Compound, Space group, Theory, Remark, Result
ZrTe3/diamond(001), -, ML-r2SCAN, -, interfacial energy per unit area (γ_int) 4.09 J m-2
amorphous Sb43Te31Se26, -, ML-r2SCAN, a learned potential made the glass, total dielectric constant (electronic + ionic) 40.7
P-3m1 MgAl2C2(0001) on Cmc21 Mg2PN3(100), -, ML-r²SCAN+rVV10 with HSE06 band edges, -, Ev(MgAl2C2) - Ev(Mg2PN3) 1.74 eV
samarium oxybromide, P4/nmm, ML-r²SCAN+rVV10, 4f levels left out, estimated electronic band gap 4.90 eV